crystal	method	remark	valence offset (film less substrate) [eV]
Er₂O₂Se(011̄1)/La₂Pd₂O₅(111) interface	ML-r²SCAN+rVV10 with HSE06 band edges	4f levels left out	0.9
P63mc InN(0001)A on R-3m SnSb2Te4(0001)	ML-r²SCAN+rVV10 with HSE06 band edges	-	-1.4